Machine-learning estimates, not calculations

Compound, Method, Remark, Work of separation [J/m²]
SrGa4 (112) [I4/mmm]/Pt6Si5 (001) [P2_1/m], surrogate r²SCAN+rVV10, -, 2.33
Nb4N5 (001) [I4/m]/TiSi (210) [Pnma], surrogate r²SCAN+rVV10, -, 1.99
R-3m NaRhO2(0001) on P-3m1 HfS2(0001), surrogate r²SCAN+rVV10, -, 0.84
Er (10-10) [P6_3/mmc]/CdCN2 (01-12) [R-3m], surrogate r²SCAN+rVV10, this method failed a lab check: work of separation, 2.54
Ce(111) on Ni2Si(210) (Co2Si structure), surrogate r²SCAN+rVV10, "this method has passed no lab check, and failed one on pairs that react", 3.25
BaSiF6 (11-20) [R-3m]/BaSnO3 (110) [Pm-3m], surrogate r²SCAN+rVV10, -, 0.56
V5Si3 (110) [I4/mcm]/RuB2 (110) [Pmmn], surrogate r²SCAN+rVV10, -, 4.88
HoTl (110) [Pm-3m]/RuO2 (101) [P4_2/mnm], surrogate r²SCAN+rVV10, -, 3.49
F-43m GaAs(111)B on P63mc ZnS(0001)A [4H polytype], surrogate r²SCAN+rVV10, -, 2.17
Zr3Te (100) [I-4]/NiB (010) [Cmcm], surrogate r²SCAN+rVV10, -, 2.88
ZrTe (11-20) [P-6m2]/Zr2InN (10-10) [P6_3/mmc], surrogate r²SCAN+rVV10, -, 1.29
Cmc21 Cs2S3(110) on F-43m GaAs(111)A, surrogate r²SCAN+rVV10, -, 0.49
SrN6 (113) [Fddd]/GeTe (11-20) [R3m], surrogate r²SCAN+rVV10, -, 0.29
YGa2 (0001) [P6/mmm]/Mo2GaC (0001) [P6_3/mmc], surrogate r²SCAN+rVV10, -, 3.75
P42/nmc Nb4O5(201) on Pm-3n V3Si(111), surrogate r²SCAN+rVV10, -, 3.28
PbClF (001) [P4/nmm]/OsP2 (101) [Pnnm], surrogate r²SCAN+rVV10, -, 0.78
R-3m BaGeF6(11-20) on I41/amd TaBO4(110), surrogate r²SCAN+rVV10, -, 0.42
Co2MnGe (110) [Fm-3m]/Hf (0001) [P6_3/mmc], surrogate r²SCAN+rVV10, -, 4.47
Ce(111) on HfO2(111) (baddeleyite structure), surrogate r²SCAN+rVV10, this method failed a lab check: a work of adhesion's change between two substrates, 1.85
MoSi2 (001) [I4/mmm]/BaAgSb (10-12) [P6_3/mmc], surrogate r²SCAN+rVV10, this method failed a lab check: work of separation, 1.5
ZnS (110) [F-43m]/Na2PtO2 (011) [Immm], surrogate r²SCAN+rVV10, -, 0.45
ZrRu (111) [Pm-3m]/AlAs (110) [F-43m], surrogate r²SCAN+rVV10, this method failed a lab check: work of separation, 2.72
TbMg (111) [Pm-3m]/YMg (110) [Pm-3m], surrogate r²SCAN+rVV10, -, 1.76
CoSi (100) [P2_13]/TiO (20-1) [C2/m], surrogate r²SCAN+rVV10, -, 2.65